These calculated values have been blurred a little, so none is exact

InGaZnO4 [P2/m], Mg on Zn's site next to Sn on In's site, an ordered alloy
functional: approximate HSE06
binding energy (positive if they attract) (Fermi level at the conduction band's bottom): -0.2 eV

β-Si3N4, substitutional Ge on the Si sublattice paired with Hf substituting for Si
functional: approximate HSE06
E(0/-2) − E_VBM: 4.49 eV

tetragonal SrTiO3, B on interstitial sites in the +3 charge state
functional: approximate HSE06
migration barrier (in all three dimensions): 1.76 eV

monoclinic ZrO2 [P21/c], Hf at a site normally held by Zr next to Si substituting for Zr
functional: approximate HSE06
remark: some electrons of Hf_Zr–Si_Zr(-2) may be the host's own
ε(-1/-2) above the valence band maximum: 4.73 eV

zircon-type HfSiO4, interstitial H atom with a vacant Hf site as its nearest neighbour
functional: approximate HSE06
remark: the host may rearrange around v_Hf–H_i(+2); the host may rearrange around v_Hf(+1)
binding energy (positive if they attract) (v_Hf(+1) + H_i(+1) → v_Hf–H_i(+2)): 0.94 eV

alpha-Al2O3 [R-3c], Si_Al substitutional defect as a nearest neighbour of Ge substituting for Al
functional: approximate HSE06
binding energy for Ge_Al(-1) + Si_Al(-1) → Ge_Al–Si_Al(-2): 1.29 eV

sphalerite (ZnS), H_i interstitial beside an Ag atom occupying a Zn site
functional: approximate HSE06
position of the +1/0 level above the VBM: -0.45 eV

4H-SiC, first-neighbour pair formed by the Ge-on-Si substitution and the Si monovacancy
functional: approximate HSE06
remark: Ge_Si–v_Si can rearrange into a lower defect
transition level above valence band (-2/-3): 2.5 eV